According to ML-r2SCAN+rVV10, LiGa (111) [Fd-3m]/chromium antimonide (0001) [P6_3/mmc] has a work function of LiGa minus that of CrSb of -0.51 eV.

At the ML-r2SCAN+U and HSE06 level, tetragonal CoGaAlO4 [P4_1, No. 76] shows an electronic zero-frequency reflectivity R(0) of 0.097.

At the ML-DFT (r2SCAN) level, Tl2CaO4 [Cmcm] shows a C44 of 41.5 GPa.

At the ML-DFT (r2SCAN) level, monoclinic Li4CaB3Rh7 [C2/m, No. 12] shows an E-modulus of 141 GPa.

According to ML-DFT (r2SCAN), Mg4PtIn3 [P4/mmm] has a position of the lowest plasmon resonance of 11.7 eV.

According to ML-DFT (r2SCAN), hexagonal Mg2Rh3Sn [P6_3/mmc, No. 194] has a C44 of 31.9 GPa.

According to ML-DFT (r2SCAN), hexagonal Sr5NbCdPd8 [P-6c2, No. 188] has an interband ε2 at 1.5 eV of 19.7.

At the ML-DFT (r2SCAN) level, cubic Ho3Co4Ga4 [I-43m, No. 217] shows an interband ε2 at 1.25 eV of 28.5.

At the ML-DFT (r2SCAN) level, the (10-10) hexagonal Hf5Si3 surface [P6_3/mcm, No. 193] shows an azimuthally averaged tensile surface stress of 3.19 N/m.

At the ML-r2SCAN with HSE06 band edges level, Ag on Zn's site in Ag2ZnSiSe4 [I-4] (in the growth that favours it most) (remark: further charges may be stable) shows a formation energy at the VBM for charge state 0 of 0.63 eV.

According to ML-hybrid DFT (HSE06), BaTcF6 [R-3m] has a birefringence magnitude of 0.041.

According to ML-DFT (r2SCAN), orthorhombic Rh3PtGa2 [Pmc2_1, No. 26] has an imaginary part of the dielectric function at 633 nm of 27.4.

According to ML-DFT (r2SCAN), a neutral Ni vacancy defect in cubic Ti3NiAl2Ga [Fd-3m, No. 227] (Ni-rich) has a defect formation energy (no ionic relaxation) of 2.80 eV.

According to ML-r2SCAN+U, trigonal KNiAsF6 [P3, No. 143] has an electron effective mass in the ab plane of 13.9 m_e.

According to ML-DFT (r2SCAN), tetragonal Y5Au4Bi [P4/mmm, No. 123] has a real relative permittivity (n² − k²) at 633 nm of -2.2.

At the ML-DFT (r2SCAN) level, monoclinic MgAg9SnAu4 [P2/m, No. 10] shows an E-modulus of 70 GPa.